Learned estimates of DFT results for materials that may not exist

Rh3Zn3Ga (Cmmm) | ML-r2SCAN meta-GGA | dip reflectance 49.1 %
TaRhTe4 (Pmn21) | ML-r2SCAN+rVV10 | dip reflectance 38.4 %
Zr6In2OC (I4/mmm, #139) | ML-r2SCAN meta-GGA | dip reflectance 45.6 %
Mg3RhPd12 (P4/mmm, #123) | ML-r2SCAN meta-GGA | dip reflectance 58.4 %
ordered Sr0.5Ca0.5Au (Amm2, #38) | ML-r2SCAN meta-GGA | dip reflectance 32.3 %
La5HfMg4TiPd2 (I-4m2, #119) | ML-r2SCAN meta-GGA | dip reflectance 50.9 %
TeO2Rh4 (Imma, #74) | ML-r2SCAN meta-GGA | dip reflectance 50.4 %
NaZrTa3Al4Co3 (P31m, #157) | ML-r2SCAN meta-GGA | dip reflectance 49.2 %